Surrogate-model predictions for real and hypothetical materials (not first-principles results)

ML-r²SCAN run on BaSc2SnTe2Pd3 (Pmn21) finished: unscreened plasma energy of free electrons = 1.62 eV
ML-r²SCAN run on Ba4Au3Ge (Pmm2) finished: unscreened plasma energy of free electrons = 2.62 eV
ML-r²SCAN run on CaY5 (Immm) finished: unscreened plasma energy of free electrons = 1.93 eV
ML-r²SCAN run on Li8Pb3 (R-3m) finished: unscreened plasma energy of free electrons = 4.19 eV
ML-r²SCAN run on LaYFe2Si4 (Pm) finished: unscreened plasma energy of free electrons = 2.33 eV
ML-r²SCAN run on PtCu8Au2 (Immm) finished: unscreened plasma energy of free electrons = 6.36 eV
ML-r²SCAN run on TiB6P4 (P-6m2) finished: unscreened plasma energy of free electrons = 2.58 eV
ML-r2SCAN+rVV10 run on Ca2SiP (Cmcm) finished: unscreened plasma energy of free electrons = 2.39 eV
ML-r²SCAN run on TaMnBe6NbV (Pmmm) finished: unscreened plasma energy of free electrons = 3.04 eV
ML-r2SCAN+rVV10 run on La3Sc4 (I-43d) finished: unscreened plasma energy of free electrons = 1.87 eV
ML-r²SCAN run on LaHfCo10 (Pmmm) finished: unscreened plasma energy of free electrons = 3.59 eV
ML-r²SCAN run on Ti6CrTe (Pm-3) finished: unscreened plasma energy of free electrons = 2.31 eV
ML-r²SCAN run on La3MgGa3Si2 (P-62m) finished: unscreened plasma energy of free electrons = 2.05 eV
ML-r²SCAN run on Cr3Rh4Zn (Pmmm) finished: unscreened plasma energy of free electrons = 3.79 eV
ML-r²SCAN run on MnIrAs (P63/mmc) finished: unscreened plasma energy of free electrons = 4.01 eV
ML-r²SCAN run on Ti2InGaRu4 (P2/m) finished: unscreened plasma energy of free electrons = 4.09 eV
ML-r²SCAN run on RuFeZn2 (P4mm) finished: unscreened plasma energy of free electrons = 3.79 eV
ML-r²SCAN run on Sc8Ta7Zn48Ga (F222) finished: unscreened plasma energy of free electrons = 2.89 eV
ML-r²SCAN run on I3Pd3Ga (Cmcm) finished: unscreened plasma energy of free electrons = 2.11 eV
ML-r²SCAN run on Pd6AuAs (P-6m2) finished: unscreened plasma energy of free electrons = 3.36 eV
ML-r²SCAN run on La2Ni2Ge3 (Cmcm) finished: unscreened plasma energy of free electrons = 2.16 eV
ML-r²SCAN run on Hf8Ti3Tl4Zn2Sb2C6 (R3m) finished: unscreened plasma energy of free electrons = 3.28 eV
ML-r²SCAN run on La2In3IrGa4 (P-4m2) finished: unscreened plasma energy of free electrons = 3.54 eV
ML-r²SCAN run on Sc3AlAg4PtAu2 (I4/mmm) finished: unscreened plasma energy of free electrons = 4.16 eV